{"compound": "Cu₂BiGa", "space_group": "P6₃/mmc, #194", "system": "(213̄0) surface", "method": "ML-DFT-r2SCAN", "electron work function [eV]": 4.3}
{"compound": "Ni₇GaB₂", "space_group": "I4/mmm, #139", "system": "(103) surface", "method": "ML-DFT-r2SCAN", "electron work function [eV]": 4.6}